Estimates for ideal, clean interfaces

According to ML-r2SCAN+rVV10, Ta (100) on top of triclinic HfZrO4 (110) [baddeleyite (110)] (remark: this method failed a lab check: work of separation) has an ideal work of separation (W_sep) of 2.22 J/m^2. At the ML-r2SCAN+rVV10 level, AlInAs2 (112) [zincblende (110)] on top of Ba2CaWO6 (112) shows an ideal work of separation (W_sep) of 1.26 J/m^2.